Properties predicted by machine learning for real and hypothetical materials.

| crystal | symmetry | theory | result |
|---|---|---|---|
| orthorhombic CoCu5 | Amm2, orthorhombic | ML-r²SCAN | stiffness coefficient c44 55.0 GPa |
| tetragonal BiPt2ZnIn | I-4m2, tetragonal | ML-r²SCAN | imaginary part of the dielectric constant due to interband transitions at 0.75 eV 44.2 |